A fitted model's guesses for real and hypothetical materials (not calculations):

compound & space group & case & functional & surface energy [J/m²] \\
\hline
CuCe₂(PO₄)₂ (11-1) & P2₁/c, #14 & - & ML-r2SCAN+U+rVV10 & 0.9 \\
Ta2ReAu2 & P4/mbm & (111) surface & ML-r2SCAN meta-GGA & 2.1 \\